Rough figures, taken from calculations and perturbed at random

approximate HSE06 predicts that Pt on Si's site next to interstitial Na in diamond cubic Si in Fd-3m has a complex binding energy, Pt_Si(-1) + Na_i(+1) + e⁻ → Pt_Si–Na_i(-1) of 0.48 eV.
approximate HSE06 gives a missing Sn atom beside Na at a Sn site in alpha-SnO in P4/nmm a binding energy (positive if they attract) (Na_Sn(-1) + v_Sn(-2) → Na_Sn–v_Sn(-3)) of -0.34 eV.
approximate HSE06 gives the +2 state of diffusing Ta interstitials in zinc-blende ZnTe (unpaired electrons: 3) (remark: The search reached its limit of time before it had tried every likely hop, so a lower path is likelier than usual; If the spin changes on the way, to 1 unpaired electrons, the barrier in r2SCAN could be as low as 1.74 eV) a rate-limiting migration barrier (in all three dimensions) of 2.3 eV.
approximate HSE06 predicts that a N_O substitution next to strontium substituting for hafnium in Hf0.5Zr0.5O2 in hafnia's polar orthorhombic form, with Hf and Zr in alternate (001) planes has an energy released by the reaction N_O(-1) + Sr_Hf(-2) → N_O–Sr_Hf(-3) of -0.8 eV.
approximate HSE06 gives a Zn atom occupying a Ga site beside C replacing an As atom in CuAu-I ordered InGaAs2 in P-4m2 (an ordered alloy) (remark: at or just beyond a band edge in HSE06) a thermodynamic charge transition level (-1/-2) from the valence band of -0.34 eV.
approximate r2SCAN gives mobile interstitial Ag in charge state +1 in InP (zinc-blende) a diffusion barrier (in all three dimensions) of 0.53 eV.
approximate r2SCAN predicts that the S interstitial carrying total charge 0 in BN (hexagonal) has an activation energy for migration (within the (0 0 1) plane) of 0.02 eV.
approximate HSE06 gives the Cd_Ga-V_Ga pair in wurtzite GaN (remark: Cd_Ga–v_Ga(+2) can rearrange into a lower defect; the host may rearrange around Cd_Ga–v_Ga(+2); Cd_Ga–v_Ga can rearrange into a lower defect) a binding energy (positive if they attract) (Cd_Ga(+1) + v_Ga(+1) → Cd_Ga–v_Ga(+2)) of 2.27 eV.
approximate HSE06 predicts that In on Hf's site next to interstitial F in monoclinic HfO2 (remark: In_Hf–F_i(0) can rearrange into a lower defect; the host may rearrange around In_Hf–F_i(0); In_Hf–F_i can rearrange into a lower defect; the host may rearrange around F_i(0); F_i can rearrange into a lower defect) has a neutral-state association energy of 1.95 eV.
approximate HSE06 gives the Ga_Al-Y_Al complex in corundum (Al2O3) (remark: some electrons of Ga_Al(-2) may be the host's own) a pair binding energy (Ga_Al(-2) + Y_Al(0) → Ga_Al–Y_Al(-2)) of 0.46 eV.
approximate r2SCAN gives Mn on interstitial sites in the 0 charge state in hafnon, HfSiO4 (unpaired electrons: 3) a migration energy (along [0 0 1]) of 0.02 eV.
approximate r2SCAN gives the Au interstitial carrying total charge +1 in ZrSiO4 (zircon-type) a kinetic barrier to long-range diffusion (along [0 0 1]) of 0.35 eV.